Surrogate-model predictions

When CaAgP(0001) deposited on Rb2PtS2(011) is calculated with ML-r2SCAN+rVV10, the work of separation per unit area is 0.79 J/m².
When P63/mmc Mg(0001) on Fm-3m Ag(110) is calculated with ML-r2SCAN+rVV10, the work of separation per unit area is 1.78 J/m².